Machine-learning estimates, not calculations

surrogate r2SCAN+rVV10 predicts that the cubic CdSe(100)/cubic CaSe(100) interface has a separation work of 0.75 J/m².

surrogate r2SCAN+rVV10 predicts that Pmc21 AlGaN2(100) [wurtzite (11-20)] on F-43m BN(110) has a separation work of 1.35 J/m².

surrogate r2SCAN+rVV10 gives Sn(100) on SiC(110) (zinc blende structure) (remark: this method failed its lab check) an ideal work of separation (W_sep) of 1.83 J/m².

surrogate r2SCAN+rVV10 gives the AlB2-type YSi2(10-10)/hexagonal CuScO2(10-10) interface (remark: this method failed a lab check: work of separation) a separation work of 0.89 J/m².

surrogate r2SCAN+rVV10 predicts that the face-centered cubic Ag(110)/trigonal SrZn2P2(0001) interface (remark: this method failed a lab check: work of separation) has a separation work of 1.26 J/m².

surrogate r2SCAN+rVV10 predicts that the hexagonal Zr(0001)/hexagonal SrAg5(0001) interface has a separation work of 2.86 J/m².

surrogate r2SCAN+rVV10 predicts that the cubic PbSe(100)/tetragonal Sr4As2O(001) interface has a separation work of 0.79 J/m².

surrogate r2SCAN+rVV10 predicts that the hexagonal HfB2(10-11)/orthorhombic P(010) interface (remark: this method failed a lab check: work of separation) has a separation work of 1.4 J/m².

surrogate r2SCAN+rVV10 gives the hexagonal YGa2(10-11)/orthorhombic InGaN2(010) [wurtzite (10-10)] interface (remark: this method failed a lab check: work of separation) a separation work of 2.04 J/m².

surrogate r2SCAN+rVV10 gives the rhombohedral Y2C(0001)/rhombohedral RbHoS2(0001) interface (remark: this method failed a lab check: work of separation) a separation work of 0.21 J/m².

surrogate r2SCAN+rVV10 predicts that the cubic SrMg(110)/L10 NbIr(100) interface has a separation work of 2.93 J/m².

surrogate r2SCAN+rVV10 gives the Ta2O5(111)–CoAl(110) interface (remark: this method failed a lab check: a work of adhesion's change between two substrates) an ideal work of separation (W_sep) of 1.29 J/m².

surrogate r2SCAN+rVV10 predicts that P63/mmc BaAgSb(0001) on P-3m1 CaMg2Bi2(0001) has a separation work of 0.88 J/m².

surrogate r2SCAN+rVV10 gives the B-terminated W2B(001)–Ta(110) interface (remark: this method has passed no lab check, and failed one on pairs that react) an ideal work of separation (W_sep) of 5.5 J/m².

surrogate r2SCAN+rVV10 gives the tetragonal Fe2B(101)/cubic Si(111) interface (remark: this method failed a lab check: work of separation) a separation work of 3.34 J/m².

surrogate r2SCAN+rVV10 predicts that the orthorhombic CaH2(001)/hexagonal AlN(10-10) interface has a separation work of 1.6 J/m².